Estimates, from a fitted model

# ML-estimated bulk modulus [GPa]; ML-estimated melting point T_m [K]; ML-estimated room-temperature thermal conductivity [W/(m K)]
Dy0.25Pr0.75 is 32.3 1200 9.0
K2PtO2 is 68 1300 2.95
Mn2VO4 is 131 1700 2.79
La4Mn1.9Cr0.1In0.94Ge4 is 70 1500 1.24
LuNbAlC is 138 2200 23.9
TbTeF (P3m1, No. 156) is 66 1700 2.73
F is 4.01 78 2.33
K0.61Na1.39MgPb2O6 is 83 1200 2.12
CAl is 181 2100 24.3
Cs6K4Cr4Se3O26 is 24.5 840 0.96
ScCoBr2 is 28.3 1100 1.93
Hf3Si2Ge is 153 2400 19.3
RbRu2As2 is 45.0 1400 11.0
K3BaNd3Se7 is 35.5 1600 1.59
Au0.784C0.196Ti is 164 1800 14.3
BaCs3S5Sb is 18.9 1100 0.53
Ni4Ti is 194 1600 26.8
CuCo0.62Mn0.38O2 (R-3m) is 144 1500 5.1
TaF2 is 110 1300 5.0
KPd4Sb10Sn2 is 69 910 6.9
NaIn(SiSe3)2 is 28.1 1000 0.93
V2HgF12 is 19.5 430 0.97
K2Pr2In2Se4S3 is 28.4 1200 0.92
DyFO is 143 2400 5.1